Q: What does ML-HSE06 with spin–orbit coupling give for AlAs0.5625Sb0.4375/In0.8125Al0.1875P, coherently strained to (110)-oriented ZnS (remark: this method failed a lab check)?
A: The valence-band offset (first layer minus the second layer) is 0.7 eV.

Task: estimate the ML-r²SCAN+rVV10 result for the (01-18) rhombohedral MgCdS2 surface (R3m, rhombohedral).
Answer: surface energy 0.7 J m⁻²

Q: What does ML-DD-RSH-CAM give for N on O's site in PrAsO4 (I41/amd) (remark: further charges may be stable; 4f levels left out)?
A: The (0/+) thermodynamic transition level above the valence band edge is 2.7 eV.

Task: estimate the ML-r2SCAN result for cubic NaAc3GeS3 (Pm-3m, cubic).
Answer: enthalpy of formation -1.9 eV atom⁻¹

Q: What does ML-r²SCANh give for monoclinic Ni16InAl15Se16S16 (C2, monoclinic)?
A: The estimated band gap is 0.9 eV.

Task: estimate the ML-r2SCAN result for tetragonal Mg4In2GaIr (P4/mmm, tetragonal).
Answer: modulus of rigidity (G) 24 GPa

Q: What does ML-r2SCAN give for the (100) surface of K2O (Fm-3m)?
A: The ionization energy is 1.7 eV.

Q: What does an ML model of a learned potential give for melt-quenched amorphous Si0.95Y0.03Ta0.02O1.018N0.651?
A: The ρ is 2.9 g cm⁻³.

Task: estimate the ML-r2SCAN result for the amorphous Al2O3–crystalline Ir3MoC4 interface (remark: a learned potential made the glass).
Answer: work per unit area to separate the interface without relaxation 1.3 J m⁻²

Q: What does ML-r²SCAN+rVV10 with HSE06 band edges give for the LaAlO3(11-20) (R-3c)/MgSiAs2(100) (I-42d) heterojunction?
A: The valence-band offset (film minus the substrate) is -3.4 eV.

Q: What does ML-r2SCAN give for trigonal BaPaF6 (P321, trigonal)?
A: The modulus of rigidity (G) is 25 GPa.

Task: estimate the ML-r2SCAN result for the (210) cubic AcTa4Al6Si surface (Pm-3m, cubic).
Answer: work function 3.8 eV

Task: estimate the ML-r2SCAN result for the (101) monoclinic LuBi31Sb16P16 surface (C2, monoclinic).
Answer: surface energy 0.3 J m⁻²

Q: What does ML-r²SCAN+rVV10 give for the (201) monoclinic AlSn3As surface (P2_1/m, monoclinic)?
A: The surface energy is 0.7 J m⁻².

Q: What does ML-r2SCAN give for the (01-15) rhombohedral MoAl8C7 surface (R-3m, rhombohedral)?
A: The surface energy is 1.6 J m⁻².

Task: estimate the ML-r²SCAN with HSE06 band edges result for the interface between Zr3In and ZnO(0001) (remark: this method failed a lab check).
Answer: Schottky barrier to the conduction band -0.3 eV

Task: estimate the ML-r²SCAN with hybrid band edges result for amorphous Tm0.5Si0.5O1.07N0.46 on 4H-SiC (remark: a learned potential made the glass; this method failed a lab check; 4f levels left out).
Answer: electron barrier height 1.2 eV

Q: What does ML-r2SCAN give for La3Sb3As4S12 (P21/c) (remark: without LO-TO splitting)?
A: The highest phonon wavenumber at q = 0 (without LO–TO splitting) is 380 cm⁻¹.

Q: What does ML-r2SCAN give for the (10-10) surface of HfNiIr (P63/mmc)?
A: The surface energy is 2.3 J m⁻².

Task: estimate the ML-r2SCAN result for Y2SbSe (Pmmn).
Answer: modulus of rigidity (G) 44 GPa

Task: estimate the ML model of a dielectric-dependent hybrid with spin–orbit coupling result for β-Al1.5In0.5O3/β-Al0.75Ga1.25O3 on β-Al1.25Ga0.75O3(010) (remark: this method failed a lab check).
Answer: conduction-band offset (second layer minus the first layer) 0.1 eV

Task: estimate the ML-r2SCAN result for rhombohedral La14MgZn23Pd16 (R-3m, rhombohedral).
Answer: modulus of rigidity (G) 24 GPa

Q: What does ML-r²SCAN+rVV10 give for trigonal CaBiInCl6 (P-31c, trigonal)?
A: The hole eff. mass is 1.0 m0.

Q: What does ML-r²SCAN+rVV10 give for monoclinic InTiSe2 (C2/c, monoclinic)?
A: The estimated band gap is 0.0 eV.